1. Nd2TiSn2Se4O21 (Immm): ML-r2SCAN shifted to the HSE06 gap Abbe number 33.5
2. K2Pt(CN)4Cl2 (C2/c): ML-r2SCAN shifted to the HSE06 gap Abbe number 23.9
3. PdIn2ZrO7 (P21/c): ML-r2SCAN shifted to the HSE06 gap Abbe number 13.1
4. C12H19BiCl2Nb2 (P-1): ML-r2SCAN+rVV10 shifted to the HSE06 gap Abbe number 15.6
5. K2SrCeF8 (I-4m2): ML-r2SCAN shifted to the HSE06 gap Abbe number 34.1
6. Ca2Si3O8 (P63mc): ML-r2SCAN shifted to the HSE06 gap Abbe number 74
7. Rb4SrCaSi2O8 (Pbcm): ML-r2SCAN shifted to the HSE06 gap Abbe number 57.7
8. BiHg(SeO3)2 (P21/c): ML-r2SCAN shifted to the HSE06 gap Abbe number 21.3
9. FrClO3 (R3m): ML-r2SCAN shifted to the HSE06 gap Abbe number 53.2
10. LaIrF7 (C2/m): ML-r2SCAN shifted to the HSE06 gap Abbe number 23.1
11. CsAgB2SbF11 (R-3): ML-r2SCAN shifted to the HSE06 gap Abbe number 59.3
12. K2LaYAs4 (P2/m): ML-r2SCAN+rVV10 shifted to the HSE06 gap Abbe number 7.8
13. NaLaWMoO8 (I-4): ML-r2SCAN shifted to the HSE06 gap Abbe number 32.2
14. Ca2MnHfO6 (I4/m): ML-r2SCAN+U shifted to the HSE06 gap Abbe number 18.8
15. Ba4Sr2Si3S6O3F6 (I4/mmm): ML-r2SCAN shifted to the HSE06 gap Abbe number 32.5
16. La3Tm5O12 (P1): ML-r2SCAN shifted to the HSE06 gap Abbe number 44.0
17. I2LiAsBr6 (Pm): ML-r2SCAN+rVV10 shifted to the HSE06 gap Abbe number 4.93
18. Ca3BiBr2ClO3 (Pnma): ML-r2SCAN shifted to the HSE06 gap Abbe number 29.2
19. RbKTl2I4 (P2/m): ML-r2SCAN shifted to the HSE06 gap + spin-orbit coupling Abbe number 13.2
20. V2Zn3Ga2Te2Se10O5 (P-1): ML-r2SCAN+U shifted to the HSE06 gap Abbe number 6.7
21. Sc2(PO4)Cl (Pna21): ML-r2SCAN shifted to the HSE06 gap Abbe number 32.3
22. H5CINO7 (P4/nmm): ML-r2SCAN+rVV10 shifted to the HSE06 gap Abbe number 34.5
23. Ca4U2Cu2S3O9 (P212121): ML-r2SCAN shifted to the HSE06 gap Abbe number 8.4
24. K3ZnCl5 (Cmce): ML-r2SCAN+rVV10 shifted to the HSE06 gap Abbe number 48.3
25. Na2BaNiH8 (P-3m1): ML-r2SCAN shifted to the HSE06 gap Abbe number 11.2
26. Na3Zn2AsO6 (C2/m): ML-r2SCAN shifted to the HSE06 gap Abbe number 43.4
27. CdH6C8N2Cl2 (Imma): ML-r2SCAN+rVV10 shifted to the HSE06 gap Abbe number 20.0
28. ordered Hg0.5Cd0.5Br2 (P222): ML-r2SCAN+rVV10 shifted to the HSE06 gap Abbe number 15.2
29. C7H4BClF3LiO (P21/c): ML-r2SCAN+rVV10 shifted to the HSE06 gap Abbe number 22.0
30. PbNp2Br8 (C2/m): ML-r2SCAN+rVV10 shifted to the HSE06 gap Abbe number 20.4
31. CaGaSiO4F (C2/c): ML-r2SCAN shifted to the HSE06 gap Abbe number 70
32. Li6Mn3TlCl16 (C2/c): ML-r2SCAN+U shifted to the HSE06 gap Abbe number 9.0